| compound | space group | case | functional | remark | transition level ε(0/1+) measured from the VBM [eV] |
|---|---|---|---|---|---|
| Zn$_3$In$_6$Sb$_4$S$_{12}$ | R3 | selenium atom occupying an antimony lattice site (Se$_{\mathrm{Sb}}$) | ML-HSE06 hybrid DFT | further charges may be stable | 1.10 |
| GaHI$_3$ | Amm2 | iodine monovacancy (V$_{\mathrm{I}}$) | ML-DD-RSH-CAM | further charges may be stable | 2.34 |
| VNbCu$_6$Te$_8$ | P$\bar{4}$2m | niobium on the copper site (Nb$_{\mathrm{Cu}}$) | ML-HSE06 hybrid DFT | further charges may be stable | 0.51 |
| TeO2 | P212121 | Cl on Te's site | ML-HSE06 hybrid DFT | further charges may be stable | 1.47 |
| TbKS$_2$ | R$\bar{3}$m | barium atom occupying a potassium lattice site (Ba$_{\mathrm{K}}$) | ML-r2SCAN+rVV10 with HSE06 band edges | further charges may be stable; 4f levels left out | 3.12 |
| OTeS | P3m1 | carbon atom occupying an oxygen lattice site (C$_{\mathrm{O}}$) | ML-HSE06 hybrid DFT | further charges may be stable | 0.90 |
| SnGa$_4$S$_4$ | Pa$\bar{3}$ | gallium monovacancy (V$_{\mathrm{Ga}}$) | ML-DD-RSH-CAM | further charges may be stable | 0.76 |
| NiSnB$_2$O$_6$ | R$\bar{3}$ | oxygen self-interstitial (O$_{\mathrm{i}}$) | ML-r2SCAN with HSE06 band edges | further charges may be stable | 0.84 |
| BaSi7P10 | P1 | S on P's site | ML-r2SCAN with HSE06 band edges | further charges may be stable | 1.34 |
| monoclinic TiBa$_2$O$_4$ | - | fluorine atom occupying an oxygen lattice site (F$_{\mathrm{O}}$) | ML-HSE06 hybrid DFT | further charges may be stable | 4.58 |
| Ca3Sn5Hg2F30 | R-3m | interstitial F | ML-HSE06 hybrid DFT | further charges may be stable | 1.10 |
| SrTe | Fm$\bar{3}$m | phosphorus atom occupying a tellurium lattice site (P$_{\mathrm{Te}}$) | ML-r2SCAN+rVV10 with HSE06 band edges | further charges may be stable | 0.20 |